Estimates, from a fitted model

Columns: ML-estimated bulk modulus K [GPa]; ML-estimated volume per atom [Å³]; ML-estimated Debye temperature [kelvins]; ML-estimated formation energy [eV/at.]
MgFe2: 101, 14.15, 410, 0.02
Ti0.7Fe1.3As: 158, 13.35, 410, -0.57
Sc8Se3: 73, 21.4, 350, -1.04
Na2SnO2: 32.5, 17.02, 310, -1.60
ScTiNbIr: 158, 17.55, 280, -0.54
MnZn2Si2: 109, 14.52, 460, -0.15
Ba0.8Cr2Mn0.2Te4: 42.5, 27.8, 190, -0.75
FeGe1.8Si0.2: 136, 14.26, 430, -0.11
InSi: 59, 22.9, 260, 0.08
MnCo(GeO3)2: 117, 11.56, 450, -1.86
Zr0.98Ti0.02O2 (P-3m1): 177, 11.44, 590, -3.79
Lu2Ti2S7: 66, 20.3, 290, -1.80
Mn0.9Ba0.1O2.16H0.32: 110, 10.37, 470, -1.92
SI2O6: 24.7, 16.66, 200, -0.70
LiK3(TaO3)2: 65, 14.43, 330, -2.61
Lu0.539V3Te1.2Y2.8 (P63/m): 68, 22.7, 250, -0.48
AsTe2: 34.3, 28.6, 170, -0.01
Zr2AsC: 168, 16.30, 470, -1.19
CaEr2O4: 124, 13.68, 410, -3.73
Ti2AlC0.54N0.46: 154, 13.42, 730, -0.96
SmRh2B2C: 199, 12.38, 370, -0.61
Pt0.97Mg0.03: 279, 15.10, 240, -0.03
LaNi4P12 (Im-3): 136, 14.98, 540, -0.53
Ge7Ru3: 158, 15.74, 380, -0.25
ILaTe: 31.5, 37.4, 160, -1.76